Rough figures, taken from calculations and perturbed at random.

For a system consisting of N in place of As at the interface of AlAs on GaAs(001) (1.56×10¹⁴ per cm²), the approximate HSE dopant energy on the As lattice site in the second AlAs atomic layer from the interface, relative to the primary interface site is about 0.0 eV.
The approximate r²SCAN result for the dopant energy on the P lattice site in the second In0.5Al0.5P atomic layer from the interface, relative to the primary interface site of the In0.5Al0.5P/In0.5Ga0.5P(001) heterojunction with an interfacial Sb_P defect (1.55×10¹⁴ per cm²) is 0.21 eV.
In the case of Sb in place of Si at the interface of GaP on Si(001) (1.69×10¹⁴ per cm²), the total energy with the impurity replacing Si in the interior of Si minus that with it at the main interface site from approximate r²SCAN is -0.02 eV.
Next is Cd substituting for Al, Ga or In at the In0.5Al0.5As/In0.5Ga0.5As(001) interface (1.44×10¹⁴ per cm²), where approximate r²SCAN puts the energy change on moving the impurity from the main interface site to the Ga site in the bulk of In0.5Ga0.5As at -0.1 eV.
The approximate HSE energy difference, bulk interstitial in In0.25Ga0.75N minus principal interface site for interstitial F at the In0.25Ga0.75N/GaN(0001) interface (2.85×10¹⁴ per cm²) is about 0.0 eV.
If you need the energy for Ge-site substitution in the third atomic layer of Ge with respect to the main interfacial site for Ga substituting for Ge or Si at the interface between Si0.5Ge0.5 and the Ge(001) substrate (1.55×10¹⁴ per cm²) (remark: the alloy is an ordered stand-in), approximate r²SCAN gives about 0.03 eV.
For the energy change on moving the impurity from the main interface site to the N site in the bulk of In0.25Ga0.75N for the In0.25Ga0.75N/GaN(0001) heterojunction with an interfacial C_N defect (2.85×10¹⁴ per cm²), the approximate r²SCAN value is 0.02 eV.
Applied to Si substituting for Ge at the interface between GaAs and the Ge(001) substrate (1.55×10¹⁴ per cm²), approximate r²SCAN gives the total energy with the impurity replacing Ge in the interior of Ge minus that with it at the main interface site as 0.00 eV.
Going by approximate r²SCAN, the energy for Si-site substitution in the third atomic layer of Si with respect to the main interfacial site for Zn in place of Ge or Si at the interface of Ge on Si(001) (1.69×10¹⁴ per cm²) should be 0.69 eV.
Method: approximate HSE; property: energy change on moving the impurity from the main interface site to the P site in the bulk of In0.5Ga0.5P; structure: As- or P-site C at the In0.5Ga0.5P-on-GaAs(001) interface (1.56×10¹⁴ per cm²); value: about 0.26 eV.
The approximate r²SCAN total energy with the impurity replacing Ge in the interior of Ge minus that with it at the main interface site for Pb substituting for Ge at the interface between GaAs and the Ge(001) substrate (1.55×10¹⁴ per cm²) is about 0.24 eV.
With approximate r²SCAN, the energy for Si-site substitution in the third atomic layer of Si with respect to the main interfacial site for N in place of Ge or Si at the interface of Si0.75Ge0.25 on Si(001) (1.69×10¹⁴ per cm²) (remark: another sort of site lies lower; the alloy is an ordered stand-in; a nearly equal site gives another shift) is 0.10 eV.
